Estimates for ideal, clean interfaces

Formula; Theory; Remark; Result
FePt(100) [P4/mmm]/MoN(10-11) [P63mc] interface; surrogate r2SCAN+rVV10; -; ideal work of separation (W_sep) 3.43 J/m^2
YAg(110) [Pm-3m]/Cr3C2(001) [Pnma] interface; surrogate r2SCAN+rVV10; -; ideal work of separation (W_sep) 3.13 J/m^2
AlN(10-10) [P63mc]/LaCuOS(101) [P4/nmm] interface; surrogate r2SCAN+rVV10; -; ideal work of separation (W_sep) 1.34 J/m^2
NbGa3(101) [I4/mmm]/Nb(100) [Im-3m] interface; surrogate r2SCAN+rVV10; -; ideal work of separation (W_sep) 3.9 J/m^2
Pnma CaSnO3(001) on P-4m2 Si3Ge(112) [diamond structure (110)]; surrogate r2SCAN+rVV10; -; ideal work of separation (W_sep) 2.55 J/m^2
La(001) coating on MnP-structured PtSi(111); surrogate r2SCAN+rVV10; this method has passed no lab check, and failed one on pairs that react; separation work 3.1 J/m^2
ZrO2(110) [Fm-3m]/RbO(001) [Immm] interface; surrogate r2SCAN+rVV10; -; ideal work of separation (W_sep) 0.23 J/m^2
La(110) [Fm-3m]/TaMoN(001) [P4/nmm] interface; surrogate r2SCAN+rVV10; -; ideal work of separation (W_sep) 2.02 J/m^2
Ta4AlC3(0001) [P63/mmc]/Zr2Si(001) [I4/mcm] interface; surrogate r2SCAN+rVV10; -; ideal work of separation (W_sep) 3.9 J/m^2
TaC(100) [Fm-3m]/Sr4As2O(001) [I4/mmm] interface; surrogate r2SCAN+rVV10; this method failed a lab check: work of separation; ideal work of separation (W_sep) 0.84 J/m^2
P6/mmm CoSn(10-10) on P-3m1 SiTe2(10-10); surrogate r2SCAN+rVV10; -; ideal work of separation (W_sep) 1.36 J/m^2
YZn(110) [Pm-3m]/SrZnF4(101) [I41/a] interface; surrogate r2SCAN+rVV10; this method failed a lab check: work of separation; ideal work of separation (W_sep) 2.29 J/m^2
Pm-3n Cr3Si(100) on Pm-3m TmIn3(100); surrogate r2SCAN+rVV10; -; ideal work of separation (W_sep) 3.27 J/m^2
Y2BiO2(103) [I4/mmm]/RbLaS2(0001) [R-3m] interface; surrogate r2SCAN+rVV10; this method failed a lab check: work of separation; ideal work of separation (W_sep) 0.2 J/m^2
Hf(0001) coating on scheelite-structured BaWO4(001); surrogate r2SCAN+rVV10; this method failed a lab check: a work of adhesion's change between two substrates; separation work 2.01 J/m^2
TaNi2(001) [I4/mmm]/KO(010) [Cmce] interface; surrogate r2SCAN+rVV10; this method failed a lab check: work of separation; ideal work of separation (W_sep) 0.82 J/m^2
Be(0001) on HfGeO4(001) (scheelite structure); surrogate r2SCAN+rVV10; this method failed a lab check: a work of adhesion's change between two substrates; separation work 1.28 J/m^2
PdGe(101) [Pnma]/CuAl2(110) [I4/mcm] interface; surrogate r2SCAN+rVV10; -; ideal work of separation (W_sep) 2.32 J/m^2
Im-3m W(110) on P-31m PbSb2O6(10-11); surrogate r2SCAN+rVV10; this method failed a lab check: work of separation; ideal work of separation (W_sep) 2.66 J/m^2
Cr3C2(101) [Pnma]/PtSn(10-10) [P63/mmc] interface; surrogate r2SCAN+rVV10; -; ideal work of separation (W_sep) 2.55 J/m^2
K(110) coating on Mo-terminated cubic perovskite-structured SrMoO3(001); surrogate r2SCAN+rVV10; this method has passed no lab check, and failed one on pairs that react; separation work 0.79 J/m^2
Mg(0001) coating on TiO2(101) (rutile type); surrogate r2SCAN+rVV10; this method failed a lab check: a work of adhesion's change between two substrates; separation work 1.3 J/m^2
Zr3Te(100) [I-4]/BaNbO3(100) [Pm-3m] interface; surrogate r2SCAN+rVV10; -; ideal work of separation (W_sep) 2.54 J/m^2
P63/mmc MnSb(10-10) on Pm-3m YAg(100); surrogate r2SCAN+rVV10; -; ideal work of separation (W_sep) 2.34 J/m^2
Zr(10-11) [P63/mmc]/TaMoN(001) [P4/nmm] interface; surrogate r2SCAN+rVV10; -; ideal work of separation (W_sep) 3.39 J/m^2
P63/mmc Hf3Al3C5(0001) on Im-3m Li(110); surrogate r2SCAN+rVV10; -; ideal work of separation (W_sep) 1.83 J/m^2
IrGe(101) [Pnma]/Ba2HfS4(001) [I4/mmm] interface; surrogate r2SCAN+rVV10; this method failed a lab check: work of separation; ideal work of separation (W_sep) 0.84 J/m^2
Ag2F(10-10) [P-3m1]/MoO2(100) [P42/mnm] interface; surrogate r2SCAN+rVV10; -; ideal work of separation (W_sep) 0.76 J/m^2
CaNb2O6(010) [Pbcn]/ZrO2(110) [Fm-3m] interface; surrogate r2SCAN+rVV10; -; ideal work of separation (W_sep) 1.96 J/m^2
CrB4(101) [Pnnm]/HfW2(100) [Fd-3m] interface; surrogate r2SCAN+rVV10; -; ideal work of separation (W_sep) 5.55 J/m^2
Fd-3m LaRh2(111) on P-3m1 PtTe2(0001); surrogate r2SCAN+rVV10; -; ideal work of separation (W_sep) 1.77 J/m^2
HfB2(10-11) [P6/mmm]/ZnF2(110) [P42/mnm] interface; surrogate r2SCAN+rVV10; this method failed a lab check: work of separation; ideal work of separation (W_sep) 1.43 J/m^2